Q: What does ML-DFT (r2SCAN) give for amorphous C89Ti11 oxide (remark: a learned potential made the glass)?
A: The static relative permittivity is 6.12.

Task: estimate the ML-DFT (r2SCAN) result for amorphous indium silicon oxide (Si/(In+Si) = 0.04) (remark: a learned potential made the glass).
Answer: static relative permittivity 15.7

Task: estimate the ML-DFT (r2SCAN) result for amorphous AlLaHfO<sub>x</sub> (Al:La:Hf = 39:33:28) (remark: a learned potential made the glass).
Answer: static relative permittivity 17.2

Task: estimate the ML-DFT (r2SCAN) result for amorphous Zr–C–H (38 at.% Zr, 18 at.% C and 44 at.% H, density 1.887 g/cm³) (remark: a learned potential made the glass).
Answer: static relative permittivity 15.9